{"compound": "bilayer PdSeS", "method": "ML-r2SCAN+rVV10", "remark": "this method failed a lab check", "W_sep [J m-2]": 0.413}
{"compound": "bilayer GaGeS", "method": "ML-r2SCAN+rVV10", "remark": "this method failed a lab check", "W_sep [J m-2]": 0.253}
{"compound": "bilayer HfTeSe", "method": "ML-r2SCAN+rVV10", "remark": "this method failed a lab check", "W_sep [J m-2]": 0.287}
{"compound": "bilayer MnSb2Se4", "method": "ML-r2SCAN+rVV10", "remark": "this method failed a lab check", "W_sep [J m-2]": 0.307}
{"compound": "bilayer CoCl2", "method": "ML-r2SCAN+rVV10", "remark": "this method failed a lab check", "W_sep [J m-2]": 0.207}
{"compound": "bilayer SiP", "method": "ML-r2SCAN+rVV10", "remark": "this method failed a lab check", "W_sep [J m-2]": 0.255}
{"compound": "bilayer CoPS3", "method": "ML-r2SCAN+rVV10", "remark": "this method failed a lab check", "W_sep [J m-2]": 0.294}
{"compound": "bilayer ZnAl2S4", "method": "ML-r2SCAN+rVV10", "remark": "this method failed a lab check", "W_sep [J m-2]": 0.449}
{"compound": "bilayer CdMn2O2Cl2", "method": "ML-r2SCAN+rVV10", "remark": "this method failed a lab check", "W_sep [J m-2]": 0.298}
{"compound": "bilayer SnPTe4", "method": "ML-r2SCAN+rVV10", "remark": "this method failed a lab check", "W_sep [J m-2]": 0.318}
{"compound": "bilayer Ni2ThS2", "method": "ML-r2SCAN+rVV10", "remark": "this method failed a lab check", "W_sep [J m-2]": 0.421}
{"compound": "bilayer AcAgAs2Se6", "method": "ML-r2SCAN+rVV10", "remark": "this method failed a lab check", "W_sep [J m-2]": 0.296}